AgZnAsSe3 (Cc, no. 9), neutral Ag vacancy, Ag-rich / ML-r²SCAN / unrelaxed formation energy 0.98 eV
BaNiGa2Sn (I4mm, no. 107) / ML-r²SCAN / colour CIELAB (L*) 78.3
BaSrIrGe (I422) / ML-r2SCAN+rVV10 / elastic constant (C13) 21 GPa
In6Bi5Te (C2/m, no. 12) / ML-r2SCAN+rVV10 / bulk over shear modulus 2.69